Estimates for ideal, clean interfaces

a ZrMo₂(111)/SiC(110) (F4̄3m) stack was studied in surrogate r2SCAN+rVV10 (remark: this method failed a lab check: work of separation), where its interface separation energy equals 4.02 J m-2.
Within surrogate r2SCAN+rVV10, a HoTl(110)/NiMnSb(111) stack is found to have an interface separation energy of 2.45 J m-2.
the LiF(001) (rock salt type)/Ag(111) interface was studied in surrogate r2SCAN+rVV10 (remark: this method failed a lab check: a work of adhesion's change between two substrates), where its work of interfacial separation per unit area equals 0.36 J m-2.
a ThTe(110)/YSF(101̄0) stack was studied in surrogate r2SCAN+rVV10 (remark: this method failed a lab check: work of separation), where its interface separation energy equals 1.3 J m-2.
an Au(100)/ZnSnP₂(100) stack was studied in surrogate r2SCAN+rVV10 (remark: this method failed a lab check: work of separation), where its interface separation energy equals 1.47 J m-2.
Within surrogate r2SCAN+rVV10, a Na(110)/Ag(111) stack is found to have an interface separation energy of 1.21 J m-2.
Within surrogate r2SCAN+rVV10, Pm-3m HfIr3(110) on Fm-3m Pd(110) is found to have an interface separation energy of 5.77 J m-2.
a Cu₃Sn(100)/Ta₂GaC(0001) stack was studied in surrogate r2SCAN+rVV10, where its interface separation energy equals 3.75 J m-2.
an YZn(100)/SrF₂(111) stack was studied in surrogate r2SCAN+rVV10 (remark: this method failed a lab check: work of separation), where its interface separation energy equals 0.84 J m-2.
Within surrogate r2SCAN+rVV10, P-6m2 MoP(10-10) on R-3m RbHoSe2(0001) (remark: this method failed a lab check: work of separation) is found to have an interface separation energy of 0.37 J m-2.
Within surrogate r2SCAN+rVV10, a Ti₅Te₄(110)/Rh(100) stack is found to have an interface separation energy of 2.74 J m-2.
Within surrogate r2SCAN+rVV10, a Ru(101̄0)/Ti₃AlC₂(0001) stack is found to have an interface separation energy of 5.83 J m-2.
a Ta₄AlC₃(0001)/YPt₂(110) stack was studied in surrogate r2SCAN+rVV10, where its interface separation energy equals 4.27 J m-2.
a NiS(112̄0)/LaRh₂(111) stack was studied in surrogate r2SCAN+rVV10, where its interface separation energy equals 2.51 J m-2.
Within surrogate r2SCAN+rVV10, a TaSe₃(102̄)/YNi₂(110) stack is found to have an interface separation energy of 2.25 J m-2.
Fm-3m ScAs(100) on Pm-3m TiIr3(100) was studied in surrogate r2SCAN+rVV10, where its interface separation energy equals 3.98 J m-2.
P-3m1 PtSe2(0001) on P63mc ZnS(0001)A was studied in surrogate r2SCAN+rVV10 (remark: this method failed a lab check: work of separation), where its interface separation energy equals 0.26 J m-2.
a Pd₄S(110)/Mg(0001) stack was studied in surrogate r2SCAN+rVV10, where its interface separation energy equals 3.37 J m-2.
a V₅Si₃(101)/AgAuF₄(101) stack was studied in surrogate r2SCAN+rVV10 (remark: this method failed a lab check: work of separation), where its interface separation energy equals 3.54 J m-2.
Within surrogate r2SCAN+rVV10, a FePt(001)/IrSi(011) stack is found to have an interface separation energy of 3.7 J m-2.
Within surrogate r2SCAN+rVV10, a Pt₂Ge₃(001)/ThO₂(111) stack (remark: this method failed a lab check: work of separation) is found to have an interface separation energy of 0.98 J m-2.
a LaTe(100)/YF₃(010) stack was studied in surrogate r2SCAN+rVV10 (remark: this method failed a lab check: work of separation), where its interface separation energy equals 0.4 J m-2.
P63/mmc WB2(0001) on Cmcm ScSi(111) was studied in surrogate r2SCAN+rVV10, where its interface separation energy equals 4.02 J m-2.
the B-terminated NbB₂(0001) (aluminium diboride type)/La(001) interface was studied in surrogate r2SCAN+rVV10 (remark: this method has passed no lab check, and failed one on pairs that react), where its work of interfacial separation per unit area equals 3.96 J m-2.